Estimates, from a fitted model

ML-estimated volume per atom [Å³]:
RbC3N3O 16.4
SbPAs₆H₃ 21
LiCaV₃O₉ 13.1
Na₃Cr₂S₄ 19.8
BiO₇Si₂V 12.1
Na₂Sr₉Cr₂As₆O₂₈ 13.9
monoclinic S₆AsIF₆ (space group P2/c, no. 13) 21
Cs₃NdB₆O₁₂ 15.6
HoPr₄Sr₃O₁₂ 15.5
Rb2BiO3 21
CrSbP 17.3
Tl₃Eu₁₄Ta₆O₃₆ 14.1
K₂Hg₂S₃O₁₂ 14.3
Gd₂DyBrO₄ 17.2
Gd₂SbIr 24
SrPr2PdO5 14.5
Rb₂SbCl₂.₉₄Br₀.₀₆F₂ 27
V₂H₉Sn₀.₀₅C₂.₉₅N₃O₂Ga₆ 11.9
PH₉Cl₃N₃ 12.6
SrPdI4O12 15.9
orthorhombic PSe₂OF₆ (space group P2₁2₁2₁, no. 19) 16.5
As₃TlSe₆Pb 26
KFe6Sb6 20
Li₄Ge₂Te₅ 27
Ti₃Pt₈ 14.8